Machine-learning estimates, not calculations

surrogate r²SCAN+rVV10 predicts that ThNi2(0001) on a Mo2C(010) substrate has a work of separation of 4.73 J/m². surrogate r²SCAN+rVV10 predicts that Ta2O5(110) with a Ni(001) overlayer (remark: this method failed a lab check: a work of adhesion's change between two substrates) has a work of separation of 1.47 J/m². surrogate r²SCAN+rVV10 predicts that NiSb(10-10) on a BaAg2(121) substrate has a work of separation of 1.47 J/m². surrogate r²SCAN+rVV10 predicts that Ni2In3(01-11) on a RbCaF3(110) substrate (remark: this method failed a lab check: work of separation) has a work of separation of 0.57 J/m². surrogate r²SCAN+rVV10 predicts that V(100) on a ZrGe(010) substrate has a work of separation of 3.53 J/m². surrogate r²SCAN+rVV10 predicts that PdCoO2(0001) on a TiSi2(010) [Fddd] substrate has a work of separation of 5.21 J/m². surrogate r²SCAN+rVV10 gives P41212 Ti5Si4(100) on P63/mmc ScAl3C3(0001) (remark: this method failed a lab check: work of separation) a work of separation of 3.09 J/m². surrogate r²SCAN+rVV10 predicts that I-4 Ti3Ge(101) on Im-3m Mo(110) has a work of separation of 4.38 J/m². surrogate r²SCAN+rVV10 predicts that N-terminated Ta2N(11−21) with a TiN(001) overlayer (remark: this method has passed no lab check, and failed one on pairs that react) has a work of separation of 1.68 J/m². surrogate r²SCAN+rVV10 gives ScSi(111) on a Hf2Ge(101) substrate a work of separation of 3.23 J/m². surrogate r²SCAN+rVV10 predicts that Mg2PN3(100) on a PdF4(010) substrate has a work of separation of 2.96 J/m². surrogate r²SCAN+rVV10 gives Ta(110) on a SrTl(100) substrate a work of separation of 2.4 J/m². surrogate r²SCAN+rVV10 gives I-4 Ni3P(110) on P42/mnm CrO2(110) a work of separation of 1.62 J/m². surrogate r²SCAN+rVV10 predicts that MoP(0001) on a PdHg(110) substrate has a work of separation of 3.35 J/m². surrogate r²SCAN+rVV10 gives PtTe2(0001) on a ThSe(100) substrate a work of separation of 1.05 J/m². surrogate r²SCAN+rVV10 predicts that LiBr(100) on a La2TiO5(100) substrate has a work of separation of 0.98 J/m². surrogate r²SCAN+rVV10 predicts that HfSi(110) on a BaPd(111) substrate has a work of separation of 1.86 J/m². surrogate r²SCAN+rVV10 predicts that Ho(10-10) on a V2B3(111) substrate has a work of separation of 3.82 J/m². surrogate r²SCAN+rVV10 gives Mo5Si3(101) on a CaMg2Sb2(0001) substrate (remark: this method failed a lab check: work of separation) a work of separation of 1.7 J/m². surrogate r²SCAN+rVV10 gives NbIr(100) on a Ca3SiO(100) substrate (remark: this method failed a lab check: work of separation) a work of separation of 2.55 J/m². surrogate r²SCAN+rVV10 predicts that As2Te3(100) on a NdPO4(010) substrate has a work of separation of 0.2 J/m². surrogate r²SCAN+rVV10 predicts that CoPt(001) on a MgSiN2(100) substrate (remark: this method failed a lab check: work of separation) has a work of separation of 2.65 J/m². surrogate r²SCAN+rVV10 gives Fm-3m LaMg3(110) on C2/m Hf2Te(001) a work of separation of 1.41 J/m². surrogate r²SCAN+rVV10 predicts that PdHg(101) on a BaAgP(10-10) substrate (remark: this method failed a lab check: work of separation) has a work of separation of 1.05 J/m².